Estimated by a model fitted to DFT

Compound	Symmetry	Case	Method	Remark	Result
HfZrO$_4$	Pc	(Ag$_{\mathrm{Hf}}$–B$_{\mathrm{Zr}}$) defect complex, atomically ordered alloy	surrogate HSE	shallow levels aren't counted	(−/2−) double acceptor level above the valence band 1.43 eV
monoclinic HfO$_2$	-	(Si$_{\mathrm{Hf}}$–Li$_{\mathrm{i}}$) defect complex	ML-HSE	-	E$_{bind}$ (energy released on pairing) for (Si$_{\mathrm{Hf}}$-Li$_{\mathrm{i}}$)$^{+}$ formed from Si$_{\mathrm{Hf}}^{0}$ + Li$_{\mathrm{i}}^{+}$ 0.9 eV
zinc-blende GaAs	F-43m	Ag on Ga's site next to a vacancy of As	ML-predicted HSE	-	E$_{bind}$ (energy released on pairing) for Fermi energy at the valence band edge 1.66 eV
monoclinic ZrO$_2$	-	(Ba$_{\mathrm{Zr}}$–Cl$_{\mathrm{O}}$) defect complex	ML-predicted HSE	shallow levels aren't counted	(−/2−) double acceptor level above the valence band 5.07 eV
3C-SiC	-	(O$_{\mathrm{Si}}$–Sn$_{\mathrm{Si}}$) defect complex	surrogate HSE	-	E$_{bind}$ (energy released on pairing) for (O$_{\mathrm{Si}}$-Sn$_{\mathrm{Si}}$)$^{+}$ formed from O$_{\mathrm{Si}}^{+}$ + Sn$_{\mathrm{Si}}^{0}$ 0.37 eV
rhombohedral LaAlO$_3$	R-3c	(Se$_{\mathrm{O}}$–Sr$_{\mathrm{Al}}$) defect complex	ML-HSE	shallow levels aren't counted	(+/−) transition level above the valence band 1.74 eV
zinc-blende InP	F-43m	Sc on In's site next to Sn on In's site	ML-HSE	-	E$_{bind}$ (energy released on pairing) for (Sc$_{\mathrm{In}}$-Sn$_{\mathrm{In}}$)$^{+}$ formed from Sc$_{\mathrm{In}}^{0}$ + Sn$_{\mathrm{In}}^{+}$ -0.01 eV
wurtzite GaN	P63mc	Cl on N's site next to S on N's site	ML-predicted HSE	-	E$_{bind}$ (energy released on pairing) for Fermi energy at the conduction band edge 0 eV
diamond cubic Si	Fd-3m	interstitial Be next to interstitial Co	ML-estimated HSE	-	E$_{bind}$ (energy released on pairing) for (Be$_{\mathrm{i}}$-Co$_{\mathrm{i}}$)$^{+}$ formed from Be$_{\mathrm{i}}^{0}$ + Co$_{\mathrm{i}}^{+}$ 0.59 eV
HfSiO$_4$	I4$_1$/amd	(Ga$_{\mathrm{Si}}$–La$_{\mathrm{Si}}$) defect complex	estimated HSE	shallow levels aren't counted	(+/0) donor level above the valence band 0.79 eV
cubic Y$_2$O$_3$	Ia-3	(Fe$_{\mathrm{Y}}$–V$_{\mathrm{Y}}$) defect complex	estimated HSE	shallow levels aren't counted	(2+/+) double donor level above the valence band 0.63 eV
rutile GeO$_2$	-	(Ga$_{\mathrm{Ge}}$–Mo$_{\mathrm{Ge}}$) defect complex	estimated HSE	-	E$_{bind}$ (energy released on pairing) for (Ga$_{\mathrm{Ge}}$-Mo$_{\mathrm{Ge}}$)$^{-}$ formed from Ga$_{\mathrm{Ge}}^{-}$ + Mo$_{\mathrm{Ge}}^{0}$ 0.09 eV
ZrSiO4	I41/amd	Y on Zr's site next to interstitial F	ML-HSE	-	E$_{bind}$ (energy released on pairing) for (Y$_{\mathrm{Zr}}$-F$_{\mathrm{i}}$)$^{-}$ formed from Y$_{\mathrm{Zr}}^{-}$ + F$_{\mathrm{i}}^{0}$ 0.44 eV
GaSb	-	(As$_{\mathrm{Ga}}$–Li$_{\mathrm{i}}$) defect complex	estimated HSE	shallow levels aren't counted	(+/−) transition level above the valence band 0.74 eV
Sc2O3	Ia-3	Mn migration by the interstitial mechanism, bixbyite, charge +3	ML-predicted r²SCAN	-	migration barrier 1.26 eV
alpha-quartz SiO$_2$	-	As substitutional on Si complexed with vanadium at an interstitial site	surrogate HSE	-	E$_{bind}$ (energy released on pairing) for (As$_{\mathrm{Si}}$-vanadium$_{\mathrm{i}}$)$^{0}$ formed from As$_{\mathrm{Si}}^{-}$ + vanadium$_{\mathrm{i}}^{+}$ 2.55 eV